Task: estimate the ML model of a dielectric-dependent hybrid + SOC result for SrHfO3/PbSn0.25Ti0.75O3 on LaAl0.25Sc0.75O3(001) (remark: this method failed a lab check).
Answer: electron barrier from the first layer into the second -2.43 eV

Task: estimate the ML-r2SCAN result for ZnBa3K2F12 (R-3m).
Answer: estimated band gap 0.00 eV

Q: What does ML-HSE06 give for Y4AsS2 (Cmcm)?
A: The estimated band gap is 0.00 eV.

Q: What does ML-r2SCAN give for Al2Ba4Sb2Se3 (R-3m)?
A: The bulk modulus is 39.4 GPa.

Q: What does ML-r²SCAN+rVV10 with HSE06 band edges give for a BiOI (001)/LaAsTe (100) junction?
A: The valence offset (film less substrate) is -2.66 eV.

Task: estimate the ML-r²SCAN+rVV10 with HSE06 band edges result for Ag (100)/ML SnS2 (remark: this method failed a lab check).
Answer: electron barrier 0.15 eV

Task: estimate the ML-r²SCAN+rVV10 result for a neutral vacancy on the Ca sublattice (V_Ca) in SnCa2S4 (I-42m) (Ca-rich growth conditions).
Answer: formation energy 6.71 eV

Task: estimate the ML-r2SCAN result for Co2PdCs2S4 (Fmmm).
Answer: estimated band gap 0.75 eV

Q: What does ML-r²SCAN with hybrid band edges give for amorphous Al0.8B0.2O1.5 on 4H-SiC (remark: a learned potential made the glass; this method failed a lab check)?
A: The electron barrier is 1.31 eV.

Task: estimate the ML-r2SCAN result for Zr5Ge3 on AlN(000-1).
Answer: interface energy 2.20 J/m²

Q: What does ML-r2SCAN give for SnCr2Na2Se6 (C2/m)?
A: The mean electron effective mass is 1.53 electron masses.

Q: What does ML-r²SCAN with HSE06 band edges give for the Au3In/InGaAs2 (110) interface (remark: this method failed a lab check)?
A: The electron barrier is 0.14 eV.

Q: What does ML-r2SCAN give for glassy Fe0.43Zr0.42Sn0.15 (remark: a learned potential made the glass)?
A: The formation energy is -0.03 eV/atom.

Task: estimate the ML-r2SCAN result for Y3GdO6 (I212121).
Answer: estimated band gap 4.43 eV

Task: estimate the ML-r²SCAN+rVV10 result for P-4m2 InGaSb2(100) [zincblende (110)] on Pm-3m BaSnO3(110) (remark: this method failed a lab check).
Answer: work of separation 1.13 J/m²

Task: estimate the ML-r²SCAN+rVV10 with HSE06 band edges result for C2/m Sc2Si2O7(110) on R-3m Ba2PCl(10-14).
Answer: valence offset (film less substrate) -3.89 eV